Estimates from a network trained on simulations for real and hypothetical materials.

ML-r2SCAN, quasi-harmonic to first order predicts that K<sub>2</sub>LiFeF<sub>6</sub> [Fm-3m] has a mean linear thermal expansion at 300 K by r2SCAN of 34.2 10⁻⁶/K. ML-r2SCAN+rVV10 gives the (011) face of Li<sub>2</sub>Ag<sub>4</sub>Te<sub>3</sub> [P2<sub>1</sub>/c] a surface energy of 0.45 J/m². ML-DFT (r2SCAN) gives kesterite-type Cu<sub>2</sub>ZnGeSe<sub>4</sub> (remark: without LO-TO splitting) a top optical phonon of 254 cm⁻¹. ML-DFT (r2SCAN) predicts that the (20-21) surface of Zr2Zn2Sn [P-62m] has a surface energy of 1.52 J/m². ML-r2SCAN+rVV10 with HSE06 band edges gives the Sr<sub>3</sub>V<sub>2</sub>O<sub>8</sub>(01-12) (R-3m)/MnS(100) (Fm-3m) heterojunction a valence offset (film less substrate) of -3.31 eV. an ML model of a dielectric-dependent hybrid+SOC predicts that the Sr<sub>0.5</sub>Pb<sub>0.5</sub>Zr<sub>0.5</sub>Hf<sub>0.5</sub>O<sub>3</sub>/BaSnO<sub>3</sub> heterojunction, coherently strained to (001)-oriented SrTiO<sub>3</sub> (remark: this method failed a lab check) has an electron barrier from the first layer into the second of -1.91 eV. ML-DFT (r2SCAN) gives amorphous silicon magnesium oxynitride (Si<sub>0.62</sub>Mg<sub>0.38</sub>O<sub>0.633</sub>N<sub>0.658</sub>) (remark: a learned potential made the glass) a static dielectric constant of 8.8. ML-RPBE predicts that the (010) face of Ho<sub>2</sub>Ni<sub>2</sub>Bi [Cmmm] has an adsorption energy of C by RPBE of 2.45 eV. ML-r2SCAN+D4 predicts that LaCu<sub>3</sub>Se<sub>3</sub> [P-31m] has a shear modulus of 24.9 GPa. ML-DFT (r2SCAN) gives DyMnGaCuNi [P-62m] a mean linear thermal expansion at 300 K of 13.8 ppm/K. ML-DFT (r2SCAN) gives La at infinite dilution in Nb [Im-3m] a heat of solution from its element of 2.02 eV. ML-HSE06+D3 gives Sr<sub>3</sub>Sc<sub>2</sub>O<sub>5</sub>Br<sub>2</sub> [I4/mmm] an energy of formation of -3.22 eV per atom. ML-r2SCAN+rVV10 with HSE06 band edges gives the HfO<sub>2</sub>(11-1) (P2<sub>1</sub>/c)/SnO<sub>2</sub>(100) (P4<sub>2</sub>/mnm) heterojunction a valence offset (film less substrate) of 0.57 eV. ML-r2SCAN+rVV10 predicts that Rb<sub>2</sub>S<sub>3</sub>(110) (Cmc2<sub>1</sub>) on top of KBr(110) (Fm-3m) (remark: this method failed a lab check) has a work of separation of 0.29 J/m². ML-hybrid DFT (HSE06) predicts that a Sc monovacancy in Sc<sub>7</sub>BiTe<sub>3</sub>Se<sub>9</sub> [P2<sub>1</sub>2<sub>1</sub>2<sub>1</sub>] (remark: further charges may be stable) has a transition level above valence band (+1/0) of 0.19 eV. ML-hybrid DFT (HSE06) gives TlNiAsF6 [P3] a predicted band gap of 5.30 eV.